Approximate values from a learned model for materials that may not exist

crystal, space group, method, result
As2Ge2O9, "Cc, #9", ML-DFT (r2SCAN), ε_inf 2.94
Na4Ge2Se5, "P-1, #2", ML-hybrid DFT (HSE06), ε_inf 4.96
ordered Sn0.25Si0.75S, "Pm, #6", ML-hybrid DFT (HSE06), ε_inf 9.2
In6Sn2Se11S2, "P-1, #2", ML-DFT (r2SCAN), r2SCAN high-frequency relative permittivity 8.1
Ca6ScAl(BO3)6, "R-3, #148", ML-hybrid DFT (HSE06), ε_inf 2.94
Al7O2F17, "C2, #5", ML-hybrid DFT (HSE06), ε_inf 2.02
Ag2AlBSe4, "I-4, #82", ML-hybrid DFT (HSE06), ε_inf 6.59
CsK2P, "Fm-3m, #225", ML-DFT (r2SCAN), r2SCAN high-frequency relative permittivity 5.92
Ba(NH2)2, "P21/c, #14", ML-DFT (r2SCAN), ε_inf 3.10
Y2AlCrO6, "P21/c, #14", ML-r2SCAN+U and HSE06, ε_inf 4.10
NaAlF4, Cmcm, ML-DFT (r2SCAN), ε_inf 1.87
Sr4RhSbO8, "Cmmm, #65", ML-hybrid DFT (HSE06), ε_inf 3.99
K3NaMn4O16, C2, ML-DFT (r2SCAN), r2SCAN high-frequency relative permittivity 3.08
CrSnSiO6, "P42nm, #102", ML-hybrid DFT (HSE06), ε_inf 5.19
As2O5, "Fdd2, #43", ML-DFT (r2SCAN), r2SCAN high-frequency relative permittivity 2.99
Na3MnF7, "P4/mbm, #127", ML-hybrid DFT (HSE06), ε_inf 2.15
Cs2GeOSeS, "Cm, #8", ML-DFT (r2SCAN), ε_inf 3.23
Li8Sb2Se, Immm, ML-hybrid DFT (HSE06), ε_inf 6.88
RbAuF6, "P312, #149", ML-hybrid DFT (HSE06), ε_inf 2.24
Cu4HgZnSi2S8, P-42m, ML-DFT (r2SCAN), r2SCAN high-frequency relative permittivity 7.61
TlAlMo2O8, "P-3m1, #164", ML-hybrid DFT (HSE06), ε_inf 3.15
InAg47Se6S18, "Cc, #9", ML-r2SCAN and r2SCAN+rVV10, ε_inf 9.1
Sr3P2S8, "P-3m1, #164", ML-hybrid DFT (HSE06), ε_inf 4.46
CaZrIn3Ga4N9, "P-1, #2", ML-DFT (r2SCAN), r2SCAN high-frequency relative permittivity 6.34